# Predictions of a model fitted to DFT for possibly hypothetical materials

amorphous Sn-H (35 at.% H, balance Sn, 1.797 g/cc) | ML-r²SCAN+rVV10 (remark: a learned potential made the glass) | formation energy per atom 0.14 eV/atom